Estimated by a model fitted to DFT

HfO2 (Pca21), pair made of a substitutional B impurity at the Hf site and vanadium in an interstitial position by surrogate HSE (remark: shallow levels aren't counted) -> (0/−) thermodynamic transition level above the valence band edge 4.44 eV
4H-SiC, P on the Si sublattice and the H-on-C substitution on neighbouring sites by ML-predicted HSE06 (remark: shallow levels aren't counted) -> transition level above valence band (0/-1) 2.19 eV